Calculated results with some random noise added

crystal, space group, system, functional, remark, binding energy (positive if bound) for Fermi level at the host's own trapped hole's level [eV]
monoclinic HfO2, P21/c, F on O's site next to Sc on Hf's site, approximate HSE06, the host may rearrange around Sc_Hf(+1), 0.29